Estimates, from a fitted model

Near room temperature, the ML-estimated band-gap energy of Sr0.75Ba0.25Ge2O5 is 4.66 eV.